At the ML-DFT (r2SCAN) level, amorphous SiO2/HfO2 with an oxide layer of 75% Dy and 25% Pr (remark: a learned potential made the glass; this method failed a lab check; the HfO2 is largely crystalline) shows a threshold voltage shift ΔVth of -0.45 V.
According to ML-r2SCAN+rVV10, a dilute solid solution of zirconium in hexagonal carbon [P6_3/mmc] has a solution energy relative to the elemental solute of 5.1 eV.
At the ML-r2SCAN+rVV10 level, the Na(110)–LiNbO3(11−20) interface (remark: this method failed a lab check) shows a separation work of 0.8 J/m2.
According to ML-r2SCAN+rVV10, rhombohedral ZnAl4As4Se [R3m] (remark: without LO-TO splitting) has a maximum zone-center phonon frequency (no LO-TO splitting) of 399 1/cm.
At the ML-r2SCAN, quasi-harmonic to first order level, rhombohedral TbMn6Ge4 [R-3m] shows an average linear CTE at 300 K (r2SCAN) of 16 ppm/K.
According to ML-r2SCAN, quasi-harmonic to first order, rhombohedral Sr3LaSiIr8Au4 [R3m] has an average linear CTE at 300 K (r2SCAN) of 10 ppm/K.
At the ML-r2SCANh level, tetragonal MgSc4C5 [I4/m] shows an estimated electronic band gap of 0.0 eV.
At the ML-RPBE level, the (311) surface plane of cubic lithium manganate [Fd-3m] shows a RPBE ΔE_ads(*Cl) of -0.5 eV.
At the ML-r2SCAN+rVV10 level, amorphous Ga19Ta12In4.2O64.8 (remark: a learned potential made the glass) shows a mass per unit volume of 6.4 g/cm³.
According to ML-r2SCAN+rVV10 with HSE06 band edges, tetragonal FePt(100) on top of zinc-blende BeTe(110) (remark: this method failed a lab check) has an electron Schottky barrier of 1.5 eV.
At the ML-DFT (r2SCAN) level, tetragonal Rb2PbI4 [I4/mmm] shows a bulk modulus B of 12 GPa.
At the ML-DFT (r2SCAN) level, the WRh3–BeTe(001) interface shows an areal energy density of the interface of 1.1 J/m2.
At the ML-DFT (r2SCAN) level, CaMn6Sn6 [P6/mmm] shows a bulk modulus B of 59 GPa.
At the ML-DFT (r2SCAN) level, Y6Rh2Ga [Immm] shows a free-carrier plasma frequency of 1.6 eV.
According to ML-r2SCAN+rVV10 with HSE06 band edges, Fm-3m Rh(111) on Pnnm InS(010) (remark: this method failed a lab check) has an electron Schottky barrier of 0.8 eV.
According to ML-DFT (r2SCAN), triclinic NaLiNb6In2Cl18 [P-1] has a high-frequency dielectric constant ε∞ (r2SCAN) of 4.7.